Machine-learning estimates, not calculations

Formula	Space group	System	Method	Migration barrier [eV]
4H-SiC	P63mc	interstitial Ta diffusion, q=+3	ML-r2SCAN	2.25